Surrogate-model predictions

P63/mmc RhTe(10-11) on I4/mmm ZrAl3(101)
functional: surrogate r2SCAN+rVV10
W_sep: 3.3 J/m^2

tetragonal LuPO4(110) on a zircon-type HfSiO4(110) substrate
functional: surrogate r2SCAN+rVV10
W_sep: 1.4 J/m^2

rhombohedral LaCuO3(11-20) on a tetragonal Ba4Sb2O(001) substrate
functional: surrogate r2SCAN+rVV10
remark: this method failed a lab check: work of separation
W_sep: 1.6 J/m^2

Sc(0001) on Hf-ended HfB2(0001) (aluminium diboride structure)
functional: surrogate r2SCAN+rVV10
remark: this method has passed no lab check, and failed one on pairs that react
W_sep: 3.7 J/m^2

orthorhombic MgB4(100) on a trigonal SrMg2As2(0001) substrate
functional: surrogate r2SCAN+rVV10
W_sep: 1.2 J/m^2

rhombohedral KDyS2(10-14) on an orthorhombic LaYO3(100) substrate
functional: surrogate r2SCAN+rVV10
W_sep: 1 J/m^2

β-Mo2N(100) on a hexagonal PtSn(10-11) substrate
functional: surrogate r2SCAN+rVV10
W_sep: 2.9 J/m^2

Fm-3m Au(111) on Fd-3m Bi2Ir2O7(100)
functional: surrogate r2SCAN+rVV10
W_sep: 1.1 J/m^2

monoclinic NbTe2(20-1) on a trigonal SrZn2P2(0001) substrate
functional: surrogate r2SCAN+rVV10
remark: this method failed a lab check: work of separation
W_sep: 0.4 J/m^2

tetragonal Hf3Si2(110) on a cubic V3Sb(110) substrate
functional: surrogate r2SCAN+rVV10
W_sep: 5.1 J/m^2

cubic PtAl(110) on a fcc Pd(111) substrate
functional: surrogate r2SCAN+rVV10
W_sep: 3.8 J/m^2

I4/mmm VNi3(001) on Cmcm ScGe2(010)
functional: surrogate r2SCAN+rVV10
W_sep: 4.1 J/m^2

cubic GaP(110) on a tetragonal ThOS(001) substrate
functional: surrogate r2SCAN+rVV10
W_sep: 0.4 J/m^2

cubic DyH2(111) on a hexagonal InN(0001)A substrate
functional: surrogate r2SCAN+rVV10
remark: this method failed a lab check: work of separation
W_sep: 2.2 J/m^2

Fd-3m MgAl2O4(110) on Pnma SrZrO3(001)
functional: surrogate r2SCAN+rVV10
W_sep: 2.7 J/m^2

I41/a CaWO4(112) on P3221 CaIr2P2(10-10)
functional: surrogate r2SCAN+rVV10
W_sep: 1.1 J/m^2

cubic HoTl(100) on a cubic BaSnO3(100) substrate
functional: surrogate r2SCAN+rVV10
remark: this method failed a lab check: work of separation
W_sep: 3.7 J/m^2

Cmcm NiB(111) on I-42d CuBSe2(101)
functional: surrogate r2SCAN+rVV10
remark: this method failed a lab check: work of separation
W_sep: 1.3 J/m^2

rhombohedral NiS(10-11) on a fcc Ag(100) substrate
functional: surrogate r2SCAN+rVV10
W_sep: 1.5 J/m^2

orthorhombic TiGe2(010) on a hexagonal YGa2(0001) substrate
functional: surrogate r2SCAN+rVV10
W_sep: 2.6 J/m^2

Imm2 Cu2SnTe3(010) on Ibam SiSe2(010)
functional: surrogate r2SCAN+rVV10
remark: this method failed a lab check: work of separation
W_sep: 0.2 J/m^2

Mg(0001) on Ga-ended Ti2GaC(0001) (211 MAX structure)
functional: surrogate r2SCAN+rVV10
remark: this method has passed no lab check, and failed one on pairs that react
W_sep: 1.8 J/m^2

orthorhombic RuB2(100) on an orthorhombic ZrGeTe4(010) substrate
functional: surrogate r2SCAN+rVV10
remark: this method failed a lab check: work of separation
W_sep: 1 J/m^2

Pnma IrGe(001) on Pnma Ni2Ge(100)
functional: surrogate r2SCAN+rVV10
W_sep: 2.7 J/m^2

Pn-3m Ag2O(110) on P63mc BeO(11-20)
functional: surrogate r2SCAN+rVV10
W_sep: 0.9 J/m^2

TiSi2(111) (Fddd) on a tetragonal Na2HgO2(001) substrate
functional: surrogate r2SCAN+rVV10
remark: this method failed a lab check: work of separation
W_sep: 0.8 J/m^2

P213 CoSi(110) on I-42d ZnSnSb2(110)
functional: surrogate r2SCAN+rVV10
remark: this method failed a lab check: work of separation
W_sep: 1.5 J/m^2

rock-salt LuN(100) on a tetragonal Si3Ge(110) [diamond structure (100)] substrate
functional: surrogate r2SCAN+rVV10
W_sep: 1.6 J/m^2

tetragonal HfSiS(001) on a cubic FeNi3(111) substrate
functional: surrogate r2SCAN+rVV10
W_sep: 2 J/m^2

pyrite-type PdSb2(110) on a cubic Ir(110) substrate
functional: surrogate r2SCAN+rVV10
W_sep: 3.9 J/m^2

Fm-3m Pt(110) on P21/m V2O5(001)
functional: surrogate r2SCAN+rVV10
remark: this method failed a lab check: work of separation
W_sep: 1 J/m^2

orthorhombic Pt2Ge3(100) on a tetragonal SnO2(110) substrate
functional: surrogate r2SCAN+rVV10
remark: this method failed a lab check: work of separation
W_sep: 1.8 J/m^2